Estimated by a model fitted to DFT

1. Cu2O (space group Pn-3m), Mn interstitial migration, cuprite, +3 charge state: ML-predicted hybrid DFT (HSE06) migration barrier 0.67 eV
2. BN (space group F-43m), F at an interstitial site complexed with Na at an interstitial site (F(i)–Na(i)): ML-predicted hybrid DFT (HSE06) binding energy Eb (positive means attraction) for neutral pair from neutral constituents 5.76 eV
3. alpha-quartz SiO2, Be at the Si position complexed with a vacancy on the Si sublattice (Be(Si)–V(Si)): ML-estimated hybrid DFT (HSE06) binding energy Eb (positive means attraction) for neutral pair from neutral constituents 2.36 eV
4. wurtzite ZnO (space group P63mc), Zr on Zn's site next to interstitial vanadium (V, which isn't a vacancy): ML-hybrid DFT (HSE06) binding energy Eb (positive means attraction) for Fermi energy at the conduction band edge -0.33 eV
5. cubic Y2O3 (space group Ia-3), Sb on Y's site next to interstitial K: ML-predicted hybrid DFT (HSE06) (remark: shallow levels aren't counted) (+/-) charge transition level below the CBM 1.26 eV
6. GaN, Na at the Ga position complexed with H at an interstitial site (Na(Ga)–H(i)): estimated hybrid DFT (HSE06) (remark: shallow levels aren't counted) (+/0) charge transition level above the VBM 0.19 eV
7. ZrO2 (space group P21/c), Co migration by the interstitial mechanism, monoclinic, charge +1: estimated hybrid DFT (HSE06) migration barrier 2.85 eV
8. ferroelectric orthorhombic HfO2, Sn at the Hf position complexed with W at the Hf position (Sn(Hf)–W(Hf)): ML-hybrid DFT (HSE06) binding energy Eb (positive means attraction) for Sn(Hf)′′ + W(Hf)′′′′′′ -> (Sn(Hf)-W(Hf))′′′′′′′′ -0.99 eV